Surrogate-model predictions

Ti (10-10) (P6<sub>3</sub>/mmc) grown on W<sub>5</sub>Si<sub>3</sub> (110) (I4/mcm) was studied in surrogate r2SCAN+rVV10, where its separation work equals 4.85 J m⁻².
KInTe<sub>2</sub> (110) (I4/mcm) grown on MgH<sub>2</sub> (101) (P4<sub>2</sub>/mnm) was studied in surrogate r2SCAN+rVV10, where its separation work equals 0.46 J m⁻².
Within surrogate r2SCAN+rVV10, K (110)/B-terminated ReB<sub>2</sub> (0001) (remark: this method has passed no lab check, and failed one on pairs that react) is found to have an ideal work of separation (W<sub>sep</sub>) of 1.32 J m⁻².
Within surrogate r2SCAN+rVV10, LuIr<sub>2</sub> (110) (Fd-3m) grown on TiSi<sub>2</sub> (021) (Cmcm) is found to have a separation work of 4.6 J m⁻².
Within surrogate r2SCAN+rVV10, Co (0001)/LiGaO<sub>2</sub> (010) (remark: this method failed a lab check: a work of adhesion's change between two substrates) is found to have an ideal work of separation (W<sub>sep</sub>) of 1.67 J m⁻².
VH<sub>2</sub> (111) (Fm-3m) grown on K<sub>3</sub>As (0001) (P6<sub>3</sub>/mmc) was studied in surrogate r2SCAN+rVV10 (remark: this method failed a lab check: work of separation), where its separation work equals 0.56 J m⁻².
Within surrogate r2SCAN+rVV10, Ccce AuSn4(110) on P42/mnm SnO2(110) (remark: this method failed a lab check: work of separation) is found to have a separation work of 1.18 J m⁻².
P-6m2 ZrTe(10-11) on C2/m NbTe2(20-1) was studied in surrogate r2SCAN+rVV10, where its separation work equals 1.4 J m⁻².
CuGaS<sub>2</sub> (101) (I-42d) grown on InGaN<sub>2</sub> (100) (Pmc2<sub>1</sub>) [wurtzite (11-20)] was studied in surrogate r2SCAN+rVV10, where its separation work equals 1.07 J m⁻².
TaN (10-10) (P-6m2) grown on ZrH<sub>2</sub> (101) (I4/mmm) was studied in surrogate r2SCAN+rVV10, where its separation work equals 2.51 J m⁻².
V<sub>3</sub>Si (110) (Pm-3n) grown on IrP<sub>3</sub> (110) (Im-3) was studied in surrogate r2SCAN+rVV10 (remark: this method failed a lab check: work of separation), where its separation work equals 4.77 J m⁻².
Within surrogate r2SCAN+rVV10, NbTe<sub>4</sub> (111) (P4/mcc) grown on ScPt (111) (Pm-3m) is found to have a separation work of 2.25 J m⁻².